Estimates, from a fitted model

# ML-estimated Poisson's ratio ν; ML-estimated thermal conductivity [W m⁻¹ K⁻¹]; ML-estimated bulk modulus [gigapascals]
Al$_{3}$KP$_{5}$Sc$_{18}$ | 0.23, 2.30, 75
Ti$_{3}$Al$_{1.1}$C$_{0.9}$N$_{0.9}$ [P6$_{3}$/mmc] | 0.20, 22.5, 180
ClF (chlorine monofluoride) | 0.28, 1.77, 7.7
Ba$_{3}$Hg$_{2}$Se$_{5}$ | 0.29, 0.497, 37
B$_{2}$Lu$_{5}$Sn | 0.22, 9.7, 78
V$_{0.6}$Ti$_{0.4}$N$_{0.96}$ | 0.26, 18.3, 270
Cs$_{8}$Ge$_{3}$O$_{12}$Sn$_{3}$ | 0.28, 0.98, 27
MoTaTi [Im$\bar{3}$m] | 0.35, 27.9, 180
Rh$_{4}$Tc$_{3}$Y$_{2}$ | 0.35, 18.6, 190
CaIr$_{0.9}$Rh$_{0.1}$Si$_{3}$ | 0.32, 17.2, 120
As$_{0.0516}$MoN$_{0.8084}$ | 0.29, 16.3, 330
Cl$_{13}$Cs$_{7}$Cu$_{3}$ | 0.33, 0.72, 14
Hf3GeC2 [P63/mmc] | 0.22, 28.9, 200
RhCoPd | 0.31, 69, 210
Lu0.15Ti0.85C0.95 | 0.19, 25.9, 230
La$_{0.85}$Ce$_{0.15}$I$_{3}$ | 0.30, 0.54, 23
Ba$_{0.3}$Sr$_{0.7}$TiO$_{3}$ | 0.26, 4.34, 150
Al$_{2}$BaHo$_{2}$O$_{7}$ | 0.25, 2.94, 160
AuIn$_{4}$ | 0.38, 36.7, 53